calcium hafnate (CaHfO$_3$) (space group Pnma), (100) facet, from the bulk band edges by ML-HSE06 => ionisation energy 7.5 eV